Surrogate-model predictions

Within ML-predicted r2SCAN, P-vacancy-assisted migration of P-site I in zinc-blende GaP (-3 charge state) is found to have a migration barrier of 3.37 eV. Within ML-HSE06, Sc on Hf's site next to interstitial Ni in monoclinic HfO2 (space group P21/c) is found to have an association energy (Fermi level at the host's own trapped hole's level, energy released on pairing) of 0.56 eV. Ge migration by the interstitial mechanism in ZnO (space group P63mc) (wurtzite, charge 0) was studied in ML-r2SCAN, where its migration barrier equals 0.83 eV. A complex of substitutional Lu on the Si site and the Cu interstitial in zircon (O4SiZr) was studied in ML-estimated HSE06 (remark: shallow levels aren't counted), where its transition level ε(+2/+1) measured from the VBM equals 0.71 eV. A complex of a substitutional Sc dopant and the Fe interstitial in diamond cubic Si was studied in ML-predicted HSE06, where its association energy ((Sc_Si–Fe_i)^• formed from Sc_Si^× + Fe_i^•, energy released on pairing) equals 0.93 eV. Zn-vacancy-assisted migration of Zn-site Nb in zinc-blende TeZn (+1 charge state) was studied in ML-predicted r2SCAN, where its migration barrier equals 1.57 eV. Mn diffusing interstitially in wurtzite GaN (+4 charge state) was studied in estimated r2SCAN, where its migration barrier equals 1.99 eV. A complex of substitutional Re on the Ga site and the C interstitial in monoclinic Ga2O3 was studied in ML-predicted HSE06, where its association energy (EF = Ev + Eg/2, energy released on pairing) equals -0.57 eV. Within estimated HSE06, a complex of substitutional Cu on the Al site and substitutional Si on the Al site in corundum (Al2O3) (remark: shallow levels aren't counted) is found to have a transition level ε(+2/+1) measured down from the CBM of 7.86 eV. Within estimated HSE06, S-vacancy-assisted migration of S-site Br in zinc-blende SZn (+1 charge state) is found to have a migration barrier of 2.66 eV. Within estimated HSE06, Ca on In's site next to Sc on In's site in bixbyite In2O3 (space group Ia-3) is found to have an association energy (neutral pair from neutral constituents, energy released on pairing) of 0.34 eV. Li on Mo's site next to Sr on Mo's site in 2H-MoS2 (space group P63/mmc) was studied in ML-estimated HSE06, where its association energy ((Li_Mo–Sr_Mo)′′ formed from Li_Mo′ + Sr_Mo′, energy released on pairing) equals 1.5 eV.